Estimates, from a fitted model

Columns: ML-estimated unit-cell parameter c [Angstrom]; ML-estimated Young's modulus [GPa]; ML-estimated atomic volume [Å^3]; ML-estimated melting point [kelvins]; ML-estimated thermal conductivity [W/(m K)]
LaAl9Fe4Ge6 (lanthanum aluminum iron germanide) (P42/nmc), 8.32 170 15.89 1295 4.67
SrCrN4O10 (P4/ncc), 10.92 35 13.75 692 1.56
Ho4Ti2S3O7 (I41/amd), 16.02 160 14.75 2093 2.71
Sc3FeGaSe7 (P63), 7.18 70 22.4 1420 1.35
CsTi2V3O12 (R-3c), 9.82 100 14.74 1430 2.16
PbBi0.9Sb1.1S4 (R-3m), 28.41 50 24.9 994 0.62
SmPSe4 (I41/acd), 14.37 43 26.7 1183 1.31
FeSe0.86S0.14 (P4/nmm), 7.11 52 18.99 1238 3.48